Approximate values from a learned model for possibly hypothetical materials

compound & theory & remark & electron barrier [eV] \\
\hline
Hf2Si/diamond(110) Schottky contact & ML-r2SCAN with HSE06 band edges & this method failed a lab check & 4.30 \\
MoNi3 on Si(001), with segregated Mg & ML-r2SCAN with HSE06 band edges & this method failed a lab check & 0.50 \\
NbNi3/BeTe(110) Schottky contact & ML-r2SCAN with HSE06 band edges & this method failed a lab check & 1.67 \\
MgCu2 on Si(111) & ML-r2SCAN with HSE06 band edges & this method failed a lab check & 0.51 \\
ScB12 on Si(111) & ML-r2SCAN with HSE06 band edges & this method failed a lab check & 0.42 \\
TiIr3/c-BN(001) Schottky contact & ML-r2SCAN with HSE06 band edges & this method failed a lab check & 3.70 \\
ZrW2/3C-SiC(001) Schottky contact & ML-r2SCAN with HSE06 band edges & this method failed a lab check & 0.43 \\
PdGa/N-terminated diamond(110) Schottky contact & ML-r2SCAN with HSE06 band edges & this method failed a lab check & 2.26 \\
Pt2Sn3/CdS(0001) Schottky contact & ML-r2SCAN with HSE06 band edges & this method failed a lab check & 0.29 \\
Re/CdS(0001) Schottky contact & ML-r2SCAN with HSE06 band edges & this method failed a lab check & -0.09 \\
Zr6FeAl2/3C-SiC(001) Schottky contact & ML-r2SCAN with HSE06 band edges & this method failed a lab check & 0.32 \\
TaV2/AlN(10-10) Schottky contact & ML-r2SCAN with HSE06 band edges & this method failed a lab check & 2.47 \\